Calculated results with some random noise added

* α-quartz SiO2, N on O's site next to N on O's site: approximate HSE06 (remark: the host may rearrange around N_O–N_O(+3); N_O–N_O(+3) may not be converged; the host may rearrange around N_O–N_O(+2)) thermodynamic charge transition level (+3/+2) from the valence band 0.85 eV
* monoclinic HfO2, vacancy on the O sublattice and Lu occupying one Hf site side by side: approximate HSE06 (remark: at or just beyond a band edge in HSE06) transition level above valence band (-2/-3) 5.66 eV
* silicon, one Te atom in place of a host Si atom in the first coordination shell of one In atom in place of a host Si atom: approximate HSE06 transition level above valence band (+1/0) 1.13 eV
* α-Al2O3, C at a site normally held by O with one N atom in place of a host O atom as its nearest neighbour: approximate HSE06 ε(-2/-3) − E_V 5.32 eV
* HfZrO4 (Pc), carbon on the oxygen site next to strontium substituting for hafnium, an ordered alloy: approximate HSE06 (remark: C_O–Sr_Hf(+4) may not be converged; the host may rearrange around C_O–Sr_Hf(+2)) +4/+2 thermodynamic level (from VBM) 2.66 eV